Estimates, from a fitted model

# ML-estimated band gap [electronvolts]; ML-estimated static dielectric constant; ML-estimated bulk modulus B [gigapascals]; ML-estimated melting point T_m [K]; ML-estimated atomic volume Ω [Å^3]
Rb3AlSe3 is 3.1 7.1 18.0 1028 34.6
Er2Mo3H2Te2O17 is 3.4 12 69 1157 13.11
InCuHgSe3 is 0.9 16 55 1073 25.6
La3LuMnS7 is 2.0 21 70 1769 22.7
TlHg0.34Ge0.66Br3 is 2.4 17 18.0 574 32.6
YSeLaO2 is 3.5 17 97 2200 19.06
K2InGaSe4 is 2.6 9 23.4 1087 28.2
I6PtRb4 is 1.8 5.7 11.7 746 42.6